# A fitted model's guesses for possibly hypothetical materials (not calculations)

[ML-DFT (r2SCAN)] La4YSn5 (space group P4/mmm): optical dielectric constant (real part, 633 nm) = 0
[ML-r2SCAN shifted to the HSE06 gap] Ca3CdTe4 (space group P-43m): zero-frequency electronic refractive index = 2.2
[ML-r2SCAN+rVV10] O8H16HgN6S2 (space group C2/c): hole density-of-states effective mass = 10 mₑ
[ML-DFT (r2SCAN)] GeZrCu2 (space group P4/mmm): reflectivity at the bottom of the spectral dip = 45 %